Note that the room-temperature ML-estimated forbidden gap of Pc BaAs1.79P0.21 is 1.11 eV.
ML-estimated lattice thermal conductivity of SrCd2Zn2 is 2.11 W/(m K) at RT.
The reference value for the ML-estimated lattice thermal conductivity of Ce0.801Gd0.089Fe4S12.02 is 3.05 W/(m K).
-- ML-estimated thermal conductivity k of CaTb2In6Ag2Se14 is 0.94 W m⁻¹ K⁻¹